Rough figures, taken from calculations and perturbed at random.

If you need the lowest site segregation energy ΔE_seg for the Pd host with Au solute at T = 800 K, approximate r²SCAN gives -0.2 eV.
The predicted lowest site segregation energy ΔE_seg for the Cu host with Ca solute at T = 550 K, using approximate r²SCAN, is about -1.60 eV.
Q: What is the approximate r²SCAN lowest site segregation energy ΔE_seg for Na in Ta at 500 K? A: about -0.93 eV.
We consider the Cu host with Os solute at T = 550 K, for which the approximate r²SCAN lowest site segregation energy ΔE_seg is about -0.27 eV.
The short answer is that the approximate r²SCAN lowest site segregation energy ΔE_seg for the Ru host with Ta solute at T = 850 K is about -0.41 eV.
